Estimated by a model fitted to DFT

- Cmcm NbB(010) on Fm-3m K2PdCl6(110): ML-predicted r2SCAN+rVV10 (remark: this method failed a lab check: work of separation) work of separation (WoS) 2.47 J m⁻²
- P63/mmc Cd(0001) grown on Fddd TiSi2(111): ML-predicted r2SCAN+rVV10 work of separation (WoS) 1 J m⁻²
- Pm-3m YMg(110) on P63/mmc Ta4AlC3(0001): ML-predicted r2SCAN+rVV10 work of separation (WoS) 3.1 J m⁻²
- Immm CsS(011) grown on Cmcm Gd3NbO7(111): ML-predicted r2SCAN+rVV10 work of separation (WoS) 1.09 J m⁻²
- Pm-3m SmRh(110) grown on Fm-3m Cu(100): ML-predicted r2SCAN+rVV10 work of separation (WoS) 2.96 J m⁻²
- I4/mmm Y2BiO2(101) on Fd-3m LaNi2(100): ML-predicted r2SCAN+rVV10 work of separation (WoS) 2.14 J m⁻²
- Pnma FeB(001) grown on P42/mnm Ti2N(111): ML-predicted r2SCAN+rVV10 work of separation (WoS) 4.25 J m⁻²
- I4/mmm Gd2BiO2(101) on P63/mmc Ti(0001): ML-predicted r2SCAN+rVV10 work of separation (WoS) 2.86 J m⁻²
- Pnma LaGaO3(110) grown on P212121 BaGeO3(001): ML-predicted r2SCAN+rVV10 work of separation (WoS) 0.92 J m⁻²
- R-3m Bi4Se3(0001) grown on P21/c MoO2(100): ML-predicted r2SCAN+rVV10 work of separation (WoS) 0.57 J m⁻²
- P4/mmm NbRu(101) on Fm-3m TiN(100): ML-predicted r2SCAN+rVV10 work of separation (WoS) 3.25 J m⁻²
- Fm-3m PaN(111) grown on P63/mmc Pt2B(10-10): ML-predicted r2SCAN+rVV10 work of separation (WoS) 4.6 J m⁻²